Surrogate-model predictions

surrogate HSE06 predicts that interstitial Co next to interstitial Ni in diamond cubic Si in Fd-3m has a binding energy (positive if they attract) (Fermi level at the valence band's top) of 0.11 eV.
ML-estimated HSE06 gives C on O's site next to Mo on Sn's site in rutile SnO2 in P42/mnm a Fermi-level-dependent binding energy at the conduction band's bottom of 1.54 eV.
surrogate HSE06 predicts that a complex of a Co interstitial and an extra, interstitial K atom in ZB GaAs has a E_B (neutral) of -0.08 eV.
estimated HSE06 gives F occupying one O site and the Ga interstitial on neighbouring sites in monoclinic Ga2O3 a binding energy in the neutral charge state of 0.32 eV.
surrogate HSE06 predicts that Na on In's site next to interstitial H in cubic InP in F-43m has a charge-conserving binding energy for Na_In(-2) + H_i(+1) → Na_In–H_i(-1) of 1.3 eV.
estimated HSE06 gives Na occupying one In site and F at an interstitial site side by side in bixbyite In2O3 a defect-pair binding energy for Na_In(0) + F_i(0) → Na_In–F_i(0) of 1.17 eV.
surrogate HSE06 predicts that Ge on C's site next to interstitial Mn in diamond has a binding energy (positive if they attract) (between neutral defects) of 0.57 eV.
ML-predicted HSE06 predicts that a nearest-neighbor pair of Si on the Al site and Be on the Al site in alpha-Al2O3 in R-3c has a binding energy (Fermi level at mid-gap) of 0.64 eV.
ML-estimated HSE06 predicts that substitutional S on the C site with F on the Si sublattice as its nearest neighbour in 3C-SiC has a neutral complex dissociation energy of 3.57 eV.
surrogate HSE06 predicts that an interstitial Co atom with one Cu atom in place of a host Hf atom as its nearest neighbour in HfZrO4 in Pc (an ordered alloy) has an equilibrium binding energy at the host's own trapped hole's level of 1 eV.
ML-predicted HSE06 predicts that the B_Si-Zn_Si pair in α-quartz SiO2 has a Fermi-level-dependent binding energy at mid-gap of -0.98 eV.
surrogate HSE06 gives a complex of an extra Mn atom between lattice sites and Ge at a site normally held by Ga at nearest-neighbour separation in wurtzite GaN in P63mc a stabilization energy of the pair in Ge_Ga(+1) + Mn_i(+3) → Ge_Ga–Mn_i(+4) of -1.64 eV.
surrogate HSE06 gives N on Ge's site next to O on Ge's site in diamond-cubic Ge in Fd-3m a reaction energy gain for N_Ge(-1) + O_Ge(0) → N_Ge–O_Ge(-1) of 1.88 eV.
ML-estimated HSE06 predicts that Al occupying one Hf site adjacent to a single As atom replacing Hf in HfSiO4 in I41/amd has a binding energy with pair and constituents neutral of 3.59 eV.
ML-HSE06 predicts that a nearest-neighbor pair of zirconium on the silicon site and a lanthanum atom occupying a silicon site in β-Si3N4 has a binding energy (positive if they attract) (La_Si(-1) + Zr_Si(0) → La_Si–Zr_Si(-1)) of 0.2 eV.
surrogate HSE06 gives a Sc vacancy paired with an extra, interstitial Be atom in C-type Sc2O3 a binding energy (positive if they attract) (v_Sc(+1) + Be_i(+2) → v_Sc–Be_i(+3)) of 0.82 eV.
ML-estimated HSE06 predicts that N on Sb's site next to interstitial Fe in zinc-blende GaSb has a binding energy (positive if they attract) (between neutral defects) of 0.17 eV.
surrogate HSE06 gives W on the Zr sublattice in the first coordination shell of one Al atom in place of a host Zr atom in monoclinic ZrO2 in P21/c a binding energy of the complex formed via Al_Zr(0) + W_Zr(+2) → Al_Zr–W_Zr(+2) of 0.36 eV.
ML-estimated HSE06 predicts that N at an interstitial site immediately neighbouring substitutional Ca on the Hf site in baddeleyite-type HfO2 has a binding energy (positive if they attract) (between neutral defects) of 3.77 eV.
ML-predicted HSE06 gives a complex of one Ni atom in an interstitial position and the Zn-on-Ti substitution at nearest-neighbour separation in anatase (TiO2) a complex binding energy for total charge -1 of 0.65 eV.
ML-predicted HSE06 predicts that N on Se's site next to Sc on W's site in bulk 2H-WSe2 has a binding energy with pair and constituents neutral of 0.67 eV.
surrogate HSE06 gives Ti in place of one Ga atom paired with an Y atom occupying an In site in crystalline InGaZnO4, with Ga and Zn ordered in rows a binding energy when E_F lies at the valence band's top of 0.07 eV.
ML-estimated HSE06 gives In on Zn's site next to interstitial C in zinc-blende ZnSe in F-43m a binding energy (positive if they attract) (between neutral defects) of 1.29 eV.
ML-HSE06 gives Nb in place of one B atom next to an extra, interstitial H atom in bulk hexagonal BN a binding energy, neutral complex from neutral partners of 3.2 eV.
ML-estimated HSE06 gives a complex of Ta in place of one Y atom and Zn at an Y site in cubic Y2O3 in Ia-3 an energy gain upon Ta_Y(0) + Zn_Y(-1) → Ta_Y–Zn_Y(-1) of 0.78 eV.
estimated HSE06 gives a nearest-neighbor pair of an arsenic atom occupying a sulfur site and substitutional aluminum on the zinc sublattice in zinc-blende ZnS in F-43m a reaction energy gain for Al_Zn(+1) + As_S(-1) → Al_Zn–As_S(0) of 0.82 eV.
ML-estimated HSE06 predicts that a Br atom occupying a Te site next to a P atom occupying a Cd site in zinc-blende CdTe in F-43m has a binding energy (positive if they attract) (Fermi level at the conduction band's bottom) of 0.85 eV.
ML-predicted HSE06 gives the nearest-neighbour configuration of substitutional P on the Cu site and one Ag atom in place of a host Cu atom in cuprite (Cu2O) a binding energy associated with Ag_Cu(0) + P_Cu(0) → Ag_Cu–P_Cu(0) of 0.28 eV.
ML-HSE06 gives the Ga-on-N substitution paired with substitutional Zr on the Al site at nearest-neighbour distance in wurtzite AlN in P63mc a charge-conserving binding energy for Ga_N(-1) + Zr_Al(+1) → Ga_N–Zr_Al(0) of 1.41 eV.
ML-predicted HSE06 gives Sc on the Zr sublattice next to Fe occupying one Si site in zircon, ZrSiO4 a stabilization energy of the pair in Fe_Si(-2) + Sc_Zr(-1) → Fe_Si–Sc_Zr(-3) of -0.55 eV.
surrogate HSE06 gives B on Ga's site next to Mg on In's site in In0.5Ga0.5As, with In and Ga in alternate (001) planes (the real alloy is mostly random) a binding energy (positive if they attract) (B_Ga(0) + Mg_In(-1) → B_Ga–Mg_In(-1)) of 0 eV.
surrogate HSE06 gives In substituting for Mg paired with substitutional Zr on the Mg sublattice in rock-salt MgO a binding energy of the neutral pair of 0.47 eV.